Machine-learning estimates, not calculations

- 4H-SiC, substitutional Mg on the Si site paired with substitutional Pt on the Si site at nearest-neighbour distance: ML-estimated HSE06 (remark: shallow levels aren't counted) ε(-1/-2) − E_V 1.44 eV